Tm2In2Ga9Co3Sn5 (Pmm2) | ML-r²SCAN | wavelength of the reflectance dip: 486 nm
Nb3SiO6F6 (Im-3m) | ML-r²SCAN | wavelength of the reflectance dip: 630 nm
MgNb3Mn4 (Pmmm) | ML-r²SCAN | wavelength of the reflectance dip: 463 nm
GaZrS2 (R3m) | ML-r²SCAN | wavelength of the reflectance dip: 639 nm
Mn5B2As (I4/mcm) | ML-r²SCAN | wavelength of the reflectance dip: 449 nm
Al12FeCo2Ni2Pt (P4mm) | ML-r²SCAN | wavelength of the reflectance dip: 514 nm
SrY2Se3 (Immm) | ML-r²SCAN+rVV10 | wavelength of the reflectance dip: 469 nm
La2PdAg (Amm2) | ML-r²SCAN | wavelength of the reflectance dip: 443 nm